# Estimates from a network trained on simulations for known or invented materials (not first-principles results)

ML-DFT (r2SCAN) run on ZnIr4 (P21/c) finished: RMS Fermi velocity = 3.7 ×10⁵ m/s
ML-DFT (r2SCAN) run on SrMnIrZr2 (I-4m2) finished: RMS Fermi velocity = 2.6 ×10⁵ m/s
ML-DFT (r2SCAN) run on La5Y2Al9Co4Rh (P-6m2) finished: RMS Fermi velocity = 2.2 ×10⁵ m/s
ML-DFT (r2SCAN) run on Sc₆InCu₂SiPd₄ (Immm, No. 71) finished: RMS Fermi velocity = 3.9 ×10⁵ m/s
ML-DFT (r2SCAN) run on Sc₅Ta₅Al₃Si₃ (Pmm2, No. 25) finished: RMS Fermi velocity = 2.5 ×10⁵ m/s
ML-DFT (r2SCAN) run on TaRh4Ga5 (P-1) finished: RMS Fermi velocity = 4.4 ×10⁵ m/s
ML-DFT (r2SCAN) run on YCu₂Se (Cmcm, No. 63) finished: RMS Fermi velocity = 5.0 ×10⁵ m/s
ML-DFT (r2SCAN) run on ZnAu₂Ga₆ (Immm, No. 71) finished: RMS Fermi velocity = 11 ×10⁵ m/s